Task: estimate the ML-r²SCAN result for the (001) surface of Y8Al4Ag3Ge11 (space group P21/m).
Answer: surface energy 1.0 J/m2

Q: What does ML-r²SCAN give for the (01-12) surface of CsRbAl14 (space group R-3m)?
A: The surface energy is 0.6 J/m2.

Task: estimate the ML-r²SCAN result for the (10-1) surface of Bi7Sb3O18 (space group P1).
Answer: surface energy 0.7 J/m2

Q: What does ML-r²SCAN give for the (101) surface of MgCoIrS4 (space group Imma)?
A: The surface energy is 1.1 J/m2.

Task: estimate the ML-r²SCAN+rVV10 result for the (001) surface of TeSe (space group P1).
Answer: surface energy 0.2 J/m2

Q: What does ML-r²SCAN give for the (011) surface of TiPtY2 (space group Pmmn)?
A: The surface energy is 1.3 J/m2.

Task: estimate the ML-r²SCAN result for the (101) surface of Fe4AlZr (space group C2/m).
Answer: surface energy 2.2 J/m2

Q: What does ML-r²SCAN give for the (20-21) surface of Nb4AuB2S (space group P-6m2)?
A: The surface energy is 2.1 J/m2.

Q: What does ML-GGA-PBEsol give for the (01-12) surface of CaCu4Ge2 (space group R-3m)?
A: The surface energy is 1.2 J/m2.

Task: estimate the ML-r²SCAN result for the (110) surface of Ca2Y13Sc2S12 (space group Cmcm).
Answer: surface energy 1.0 J/m2

Q: What does ML-r²SCAN+rVV10 give for the (110) surface of Cs3NaSe2 (space group Ibam)?
A: The surface energy is 0.3 J/m2.

Task: estimate the ML-r²SCAN result for the (001) surface of Y2AgCuO4 (space group I4/mmm).
Answer: surface energy 1.0 J/m2